Estimates, from a fitted model

TaGeS3 is characterized by a room-temperature ML-estimated band-gap energy of 0.42 eV.

In2Te2HI is characterized by a room-temperature ML-estimated band-gap energy of 1.5 eV.

Cu₂HgBr₄ is characterized by a room-temperature ML-estimated band-gap energy of 2.2 eV.

Fe(NCCl)2 is characterized by a room-temperature ML-estimated band-gap energy of 3.6 eV.

Li₁.₉₉Zn₁.₀₃Sn₀.₉₄₀₅Ge₀.₀₄₉₅Se₄ is characterized by a room-temperature ML-estimated band-gap energy of 2.2 eV.

Ni₂S₃Sr is characterized by a room-temperature ML-estimated band-gap energy of 0.58 eV.

CsPd₀.₉Ge₀.₁I₃ is characterized by a room-temperature ML-estimated band-gap energy of 1.0 eV.

Hg₀.₂Zn₁.₈In₂S₅ is characterized by a room-temperature ML-estimated band-gap energy of 2.8 eV.

ZrCd₈Bi₁₂O₂₈ is characterized by a room-temperature ML-estimated band-gap energy of 3.0 eV.

CsBaAs₀.₇Sb₀.₃Se₄ is characterized by a room-temperature ML-estimated band-gap energy of 1.5 eV.

Ag₁₁.₄Tl₀.₆Sb₄S₁₃ is characterized by a room-temperature ML-estimated band-gap energy of 2.0 eV.

Na₃Pr₂Ga₃Ge₂O₁₃ is characterized by a room-temperature ML-estimated band-gap energy of 5.6 eV.